ML estimates (not first-principles results)

At the ML-DFT (r2SCAN) level, LaCr2Ga15Co3Pt3 (space group #123) shows a ρ·λ of 23.0 ×10⁻¹⁶ Ω m². According to ML-DFT (r2SCAN), SrMg5Sn3 (space group #63) has a ρ·λ of 197 ×10⁻¹⁶ Ω m². According to ML-DFT (r2SCAN), Ca4OsN4 (space group #2) has a ρ·λ of 286 ×10⁻¹⁶ Ω m². At the ML-DFT (r2SCAN) level, Pd2Er6Si (space group #189) shows a ρ·λ of 32.4 ×10⁻¹⁶ Ω m². At the ML-DFT (r2SCAN) level, Cu3Ge4Al2 (space group #12) shows a ρ·λ of 16.1 ×10⁻¹⁶ Ω m². According to ML-DFT (r2SCAN), Zr4MoC5 (space group #139) has a ρ·λ of 20.0 ×10⁻¹⁶ Ω m². At the ML-DFT (r2SCAN) level, Ca2CuPt4Ge3 (space group #115) shows a ρ·λ of 13.8 ×10⁻¹⁶ Ω m². According to ML-r2SCAN+rVV10, La6Si2GeTe3 (space group C2/m) has a ρ·λ of 209 ×10⁻¹⁶ Ω m². At the ML-r2SCAN+rVV10 level, La8GaGeSb2Se4 (space group P2/m) shows a ρ·λ of 37.4 ×10⁻¹⁶ Ω m². At the ML-DFT (r2SCAN) level, Sr4PdGa3 (space group #123) shows a ρ·λ of 17.7 ×10⁻¹⁶ Ω m². According to ML-DFT (r2SCAN), Y2Si2Ru3RhC2 (space group #164) has a ρ·λ of 18.7 ×10⁻¹⁶ Ω m². At the ML-DFT (r2SCAN) level, Ru3Ni12Al (space group #123) shows a ρ·λ of 11.2 ×10⁻¹⁶ Ω m².